ML-r2SCAN+rVV10 predicts that a-Si0.69La0.18Nb0.13O1.975 (remark: a learned potential made the glass) has a ΔE_form of -3.10 eV per atom.
ML-DFT (r2SCAN) predicts that amorphous B17Co71Hf5Zr7 alloy (remark: a learned potential made the glass) has a ΔE_form of -0.07 eV per atom.
ML-r2SCAN+rVV10 gives amorphous Li43Hf40Mg17 oxide (remark: a learned potential made the glass) a ΔE_form of -3.15 eV per atom.
ML-r2SCAN+rVV10 gives a-As25Ge40Te35 (remark: a learned potential made the glass) a ΔE_form of 0.09 eV per atom.
ML-DFT (r2SCAN) predicts that a-B36Co52Si12 (remark: a learned potential made the glass) has a ΔE_form of -0.10 eV per atom.
ML-r2SCAN+rVV10 predicts that a-Hf0.58Ta0.23Si0.19O2.115 (remark: a learned potential made the glass) has a ΔE_form of -3.39 eV per atom.
ML-r2SCAN+rVV10 predicts that amorphous Co71Hf29 oxide (remark: a learned potential made the glass) has a ΔE_form of -2.40 eV per atom.
ML-r2SCAN+rVV10 predicts that amorphous Ge55As16Se29 (remark: a learned potential made the glass) has a ΔE_form of 0.01 eV per atom.
ML-r2SCAN+rVV10 predicts that a-B0.52Lu0.34Sn0.14O1.57 (remark: a learned potential made the glass) has a ΔE_form of -2.85 eV per atom.
ML-r2SCAN+rVV10 gives a-Si0.76Mg0.14W0.1O1.96 (remark: a learned potential made the glass) a ΔE_form of -2.85 eV per atom.
ML-DFT (r2SCAN) predicts that amorphous Co77Ge10Nb13 alloy (remark: a learned potential made the glass) has a ΔE_form of 0.05 eV per atom.
ML-r2SCAN+rVV10 predicts that a-Sn0.52Ga0.33In0.15O1.76 (remark: a learned potential made the glass) has a ΔE_form of -1.82 eV per atom.